Machine-learning estimates, not calculations

When MgTe$_2$O$_5$(010) (Pbcn) covered by W$_2$C(101) (Pbcn) is calculated with ML-r2SCAN+rVV10 (remark: this method failed a lab check: work of separation), the interfacial work of separation is 2.46 J/m^2.
When RbNdO$_2$(10$\bar{1}$4) (R$\bar{3}$m) covered by TiRu(110) (Pm$\bar{3}$m) is calculated with ML-r2SCAN+rVV10 (remark: this method failed a lab check: work of separation), the interfacial work of separation is 1.21 J/m^2.
We ran ML-r2SCAN+rVV10 on HgF$_2$(111) (Fm$\bar{3}$m) covered by Mg$_2$Si(111) (Fm$\bar{3}$m) and found that its interfacial work of separation is 2.18 J/m^2.
We ran ML-r2SCAN+rVV10 on ZnCN$_2$(110) (I$\bar{4}$2d) covered by Ir(111) (Fm$\bar{3}$m) (remark: this method failed a lab check: work of separation) and found that its interfacial work of separation is 1.04 J/m^2.
When MgAu(111) (Pm$\bar{3}$m) covered by TaN(10$\bar{1}$1) (P$\bar{6}$2m) is calculated with ML-r2SCAN+rVV10, the interfacial work of separation is 2.16 J/m^2.
When AgYTe$_2$(100) (P$\bar{4}$2$_1$m) covered by ZnF$_2$(101) (P4$_2$/mnm) is calculated with ML-r2SCAN+rVV10, the interfacial work of separation is 0.85 J/m^2.
We ran ML-r2SCAN+rVV10 on Pm-3m LaPd3(100) on Pnma BaCl2(100) (remark: this method failed a lab check: work of separation) and found that its interfacial work of separation is 0.6 J/m^2.
We ran ML-r2SCAN+rVV10 on Cd(0001) (P6$_3$/mmc) covered by Hf$_2$Ge(112) (I4/mcm) and found that its interfacial work of separation is 2.11 J/m^2.